Estimated by a model fitted to DFT

* monoclinic HfO2 in #14, W hopping between interstitial positions, +3 charge state: ML-estimated r2SCAN migration barrier 2.81 eV